Compound	Space group	Case	Method	Ionisation energy [eV]
TlInSe2(11-23) surface	#166	-	ML-r²SCAN+rVV10	4.90
ScHfO3Br(100) surface	#14	-	ML-r²SCAN+rVV10	7.70
Hf2SnO6	P-31m	(11-22) surface	ML-r²SCAN	7.16
C38H30CuN4O4(-112) surface	#2	-	ML-r²SCAN	5.26